Estimates, from a fitted model

For each compound: ML-estimated refractive index; ML-estimated energy gap [electron-volts]; ML-estimated formation enthalpy [eV/atom]; ML-estimated volume per atom [Å³]; ML-estimated Debye temperature [K]
Au2Si1.24Ga0.5O4.76N3.5 = 1.95, 2.72, -0.77, 16.65, 217
Er4O9Sr3 = 1.91, 5.47, -3.62, 15.38, 383
Ca3YH9 = 2.10, 3.02, -0.62, 11.77, 544
Er2Cd2S2O3 = 2.25, 2.95, -2.43, 17.34, 276
H6I3N2Sc = 1.99, 2.55, -0.73, 18.82, 174
Cu2WO5 = 2.15, 2.34, -1.50, 12.73, 328
O7Pd2Y2 = 2.70, 1.48, -2.17, 11.71, 503
CsTcO4 = 1.72, 3.77, -1.78, 20.6, 170